ML estimates for known or invented materials (not simulated directly)

| Formula | Method | Remark | Total dielectric constant (electronic + ionic) |
|---|---|---|---|
| non-crystalline Ga-Ge-Si-O-N (cation ratio Ga:Ge:Si = 68:18:14, N/(N+O) = 0.2) | ML-r²SCAN | a learned potential made the glass | 10 |